Formula, Space group, Functional, Remark, Result
PbMn₃(BO₃)₄, C2, ML-r2SCAN+U, -, hydrostatic bulk modulus 143 GPa
RbAgMnCl4, P21/m, ML-r2SCAN+U+rVV10 shifted to the HSE06 gap, -, onset of direct absorption at 1 per μm 4.77 eV
"melt-quenched amorphous aluminum strontium silicon oxide (Sr/(Al+Sr+Si) = 0.15, Si/(Al+Sr+Si) = 0.07)", -, ML-r2SCAN+rVV10, a learned potential made the glass, mean bond length 1.966 Å
sodium silver palladium telluride (Na₃AgPd₂Te₄), Cm, ML-r2SCAN meta-GGA, -, estimated gap slope with log volume 0.80 eV